Approximate values from a learned model for known or invented materials:

When Cs6Ag4Te6Se5 [R3m] is calculated with ML-DFT-HSE06, the predicted band gap is 1.3 eV. We ran ML-r2SCAN with HSE06's shift on a-Mg0.38Se0.31Te0.2Ge0.11 (remark: a learned potential made the glass; this method failed a lab check) and found that its predicted Tauc gap is 1.8 eV. We ran ML-r2SCAN with HSE06 band edges on a native phosphorus interstitial in MgNPS2 [#132] (in the growth that favours it most) (remark: further charges may be stable) and found that its formation energy with Fermi level in mid gap is 4.1 eV. We ran ML-DFT-r2SCAN on LaRuSb2 [#65] and found that its resistivity at 300 K is 47 μΩ cm. When a-Y0.41Al0.35Si0.16Ta0.08O1.66 is calculated with ML-DFT-HSE06 (remark: a learned potential made the glass), the predicted gap with tail states is 5.4 eV. We ran ML-DFT-r2SCAN on Ba4BiGaO9Sb [#146] and found that its mean electron effective mass is 1.3 electron masses. When a neutral oxygen vacancy in As2Ge3O9 [#217] (O-rich) is calculated with ML-DFT-r2SCAN, the formation energy is 3.0 eV. We ran ML-DFT-r2SCAN on ScPtGeSi2 [I4/mmm] and found that its bulk modulus is 129 GPa. We ran ML-DFT-r2SCAN on Hf2LaPt9 [#123] and found that its plasma frequency is 3.3 eV. When the (01-12) surface of LiNbO3-type magnesium metastannate is calculated with an ML model of the study of adsorption in HSE06 (starting from r2SCAN's structures), the adsorption energy of OH by HSE06 is 1.0 eV. We ran ML-DFT-HSE06 on Cu2Te4Ti [#164] and found that its predicted band gap is 0.0 eV. We ran ML-DFT-HSE06 on the (10-2) surface of CuTi2O2(PO4)2 [P21/c] (from the bulk band edges) and found that its ionization potential is 8.6 eV. We ran ML-r2SCAN+rVV10 on a-C-Si-B (38 at.% Si and 15 at.% B, balance C, 1.552 g/cc) (remark: a learned potential made the glass) and found that its Young's modulus is 92 GPa. We ran ML-DFT-r2SCAN on the (001) surface of FeRhF [P2/m] and found that its work function is 5.1 eV. We ran ML-DFT-r2SCAN on the (101) surface of BH2LiLu2S7 [#62] and found that its surface energy is 0.4 J/m². We ran ML-DFT-r2SCAN on Hf3Mg2Pt4Si2 [#71] and found that its shear modulus is 67 GPa. When a-La0.42W0.39Zn0.19O1.99 is calculated with ML-r2SCAN+rVV10 (remark: a learned potential made the glass), the Young's modulus is 59 GPa. When In3Sn3Zr10 [#157] is calculated with ML-r2SCAN+rVV10, the plasma frequency is 2.2 eV. When the NiSi2(110)/InSe monolayer contact is calculated with ML-r2SCAN+rVV10, the unrelaxed work of separation is 0.3 J/m². We ran ML-PBEsol + spin-orbit coupling on NbNiAs [P-62m] and found that its resistivity at 300 K is 73 μΩ cm. We ran ML-r2SCAN with HSE06 band edges on C on O's site in ZnIn2O4 [Fd-3m] (remark: further charges may be stable) and found that its transition level above valence band (0/-1) is 2.7 eV. When Ba3Be4O28SrV8 [#2] is calculated with ML-DFT-r2SCAN, the electronic permittivity is 3.5. When a neutral lanthanum vacancy in La2O6W [#13] (La-rich) is calculated with ML-DFT-r2SCAN, the formation energy is 12.7 eV. When MgGaAlS4 [Imma] is calculated with ML-r2SCAN+rVV10 (remark: without LO-TO splitting), the highest zone-center phonon frequency is 438 cm⁻¹.